The numbers that follow are not calculations or measurements: all are machine-learned estimates of what the specified method would give. Some random noise has been added.

The short answer is that the ML-HSE06 pair binding energy (neutral defects, energy released on pairing) for the P–Pt complex (P_{Si}–Pt_{Si}) in zinc blende Si₀.₅Ge₀.₅ (F-43m, ordered alloy) is about 1.3 eV.
For an interface holding oxygen at 1/3 monolayer coverage between Ag(001) and TiN(110) (rock salt structure) (remark: this method has passed no lab check, and failed one on pairs that react), the relaxed interfacial work of separation expected from ML-r²SCAN+rVV10 is 0.93 J/m².
For the Bi_O-Na_Hf complex in m-HfO₂, the ML-HSE06 binding energy (positive if they attract) (between neutral defects) is about 5.75 eV.
ML-HSE06 | a vacancy of Zr next to In on Zr's site in monoclinic ZrO2 (P21/c) | binding energy (energy released on pairing) for neutral pair from neutral constituents | -0.2 eV
Using ML-r²SCAN, we find that the dopant segregation energy (positive if the dopant prefers the semiconductor interior to every interface site) for one copper atom in an interstitial position at the interface of NbNi₃ on Si(111) (remark: an idealized interface) is -1.6 eV.
The value we adopt for the ML-HSE06 pair binding energy for neutral defects (positive means attraction) of a pair made of Mn at an interstitial site and Nb at an interstitial site (Mn_i–Nb_i) in 4H-SiC is 1.8 eV.
If ML-HSE06 is used for a vacancy of O next to interstitial Ni in tetragonal SrTiO3 (I4/mcm), the resulting binding energy (positive if they attract) (between neutral defects) is 1.5 eV.
For Sn(100) in contact with Ga₂O₃(100) (β-gallia structure) across an interface containing carbon impurities at 4.9e14 cm⁻² (remark: not checked against measurements), the ML-r²SCAN work of separation is 0.0 J/m².
Going by ML-HSE06, the binding energy Eb (neutral pair from neutral constituents, > 0 is attractive) for a complex of gallium substituting for silicon and carbon at an interstitial site in zinc-blende Si0.5Ge0.5 (ordered alloy) should be 0.73 eV.
Within the ML-r²SCAN approximation, the segregation energy (negative when the best interface site is more stable than a site inside the semiconductor) for the AuZn (relaxed from COD 1510322)/Si(110) heterointerface hosting sulfur on the Si sublattice (remark: an idealized interface) takes the value -2.1 eV.
ML-r²SCAN puts the segregation energy (energy change on moving the dopant from inside the semiconductor to its most stable interface site) for a single vanadium interstitial located at the Si(100)/CuAl boundary (remark: an idealized interface) at about -1.7 eV.
ML-r²SCAN+rVV10 relaxed adhesion energy (work per area to split the interface, minimized over which surface keeps the impurity) for a layer of Ag(001) on a substrate of In₂O₃(0001) (corundum structure) with an amount of silicon equivalent to 3/4 ML sandwiched between them (remark: this method failed a lab check: a work of adhesion's change between two substrates): 1.36 J/m².
The ML-HSE06 result for the pair binding energy (energy cost of separating the pair) for neutral pair from neutral constituents of an oxygen dopant on a germanium site adjacent to a phosphorus dopant on a silicon site in zinc blende SiGe (F4̄3m, an ordered alloy) is about 1.3 eV.
For the complex formed by a Ba-for-Ce substitution and a Se-for-O substitution in ceria (cerium dioxide) (Fm-3m, no. 225), the binding energy (positive if they attract) (between neutral defects) at the ML-HSE06 level of theory is 0.4 eV.
The segregation energy (negative when the best interface site is more stable than a site inside the semiconductor) for antimony substituting for Si at an interface site in the Ru₂Si/SiGe(100) stack (remark: an idealized interface), according to ML-r²SCAN, is -0.7 eV.
Evaluating the interstitial detachment energy (cost of moving the added interstitial far from the cluster, all species neutral) for an extra nickel atom between lattice sites held at the dopant-decorated vacancy N2V in α-Ge with ML-HSE06 gives 2.4 eV.
With exchange and correlation described by ML-HSE06, the incremental binding energy (separate cluster and interstitial minus the combined complex, all neutral) for the vacancy-centred Mg3V cluster in diamond-cubic Ge (Fd-3m, No. 227) with an extra gold atom between lattice sites attached is about 3.68 eV.
